Estimates, from a fitted model

ML-estimated formation enthalpy per atom [eV per atom]
NaTl3AsF9, -2.2
Gd4As3, -1.4
CrPd, -0.08
Ni24Yb5, -0.27
SiSb2O7, -2.0
RbFe(SO4)2, -1.8
K3ClO, -1.7
ScO2 (P4_2/mnm), -3.3
SeGe2, -0.19
Hf2Mg, -0.03
Os5Pb3, 0.45
CaCl, -2.1
NaCo2, 0.16
LiO3Br, -0.74
AuPO4, -1.5
Li5AlS4, -1.5
Tb3O4, -3.8
Sc8Se3, -1.0
Cr23Ti6, -0.01
PbHg, -0.05
Ca5As3H (P6_3/mcm), -1.2
TlNiS2, -0.37
YZn13, -0.21
CaY2, -0.02